Machine-learning estimates, not calculations

We ran ML-DFT-HSE06 on the complex formed by a vacant O site and a Cd-on-Ge substitution in alpha-quartz GeO2 (P3121) (remark: shallow levels aren't counted) and found that its (-1/-2) charge transition level above the VBM is 4.04 eV.

We ran estimated DFT-HSE06 on the complex formed by N at an interstitial site and a vacant O site in α-quartz SiO2 and found that its binding energy (positive = bound) for Va(O)[0] + N(i)[0] -> (Va(O)-N(i))[0] is 2.31 eV.

When the complex formed by a Na-on-W substitution and a Cd-on-W substitution in 2H-WSe2 (P63/mmc) is calculated with ML-predicted DFT-HSE06, the binding energy (positive = bound) for Cd(W)[-1] + Na(W)[-1] -> (Cd(W)-Na(W))[-2] is 0.93 eV.

When the complex formed by the B self-interstitial and a Sr-on-B substitution in h-BN is calculated with surrogate DFT-HSE06 (remark: shallow levels aren't counted), the (+1/0) charge transition level above the VBM is 2.23 eV.

We ran estimated DFT-HSE06 on the complex formed by a W-on-Cu substitution and a Ca-on-Cu substitution in cuprite (Cu2O) and found that its binding energy (positive = bound) for Fermi level at the valence band maximum is -0.24 eV.

When the complex formed by a Mn-on-Al substitution and an As-on-N substitution in AlN is calculated with ML-estimated DFT-HSE06, the binding energy (positive = bound) for As(N)[+1] + Mn(Al)[+1] -> (As(N)-Mn(Al))[+2] is 1.31 eV.

When the complex formed by N at an interstitial site and a F-on-O substitution in HfO2 (Pca21) is calculated with ML-DFT-HSE06, the binding energy (positive = bound) for F(O)[+1] + N(i)[+2] -> (F(O)-N(i))[+3] is -0.16 eV.

We ran ML-predicted DFT-HSE06 on the complex formed by a Sn-on-Ga substitution and a Ba-on-Ga substitution in beta-Ga2O3 (remark: shallow levels aren't counted) and found that its (+1/0) charge transition level below the CBM is 3.22 eV.